# Output of a DFT surrogate for real and hypothetical materials

Crystal, Functional, Remark, Young's modulus [GPa]
amorphous Al49Si38Hf13 oxide, ML-r2SCAN+rVV10, a learned potential made the glass, 107